formula  symmetry  theory  remark  result
Sr₂La₂Al₃Ni₂(001) slab  Immm  ML-BEEF-vdW, on RPBE's structures  -  adsorption energy ΔE_H calculated with the BEEF-vdW functional -0.5 eV
amorphous Ge₀.₆₄Ti₀.₃₆O₁.₂₂N₀.₅₂  -  an ML model of a learned potential  -  specific mass 4.0 g/cm³
NaIn₂P₈N₁₇  Pmn2₁  an ML model of a calculation of effective masses (r2SCAN on HSE06's structure, without spin-orbit coupling)  -  average hole effective mass 3 m_e
InRh₂B₂N  I4/mmm  ML-r²SCAN  without LO-TO splitting  ω_max(Γ) 1234 1/cm
La₁₀Al₃Mo₂Ir₂Ru₃  P3  ML-r²SCAN  -  electrical resistivity at 300 K 200 micro-ohm cm
amorphous Zr47Ta38Ti15 oxide  -  ML-r²SCAN  a learned potential made the glass  εs 22
amorphous La₂O₃-TiO₂-HfO₂-Ta₂O₅ (molar ratio 44.7:33.3:15.2:6.8)  -  ML-r2SCAN+rVV10  a learned potential made the glass  per-atom formation energy -3.6 eV per atom
Sr₃WTe₅  Pmmm  ML-r²SCAN  -  ΔHf -1.2 eV per atom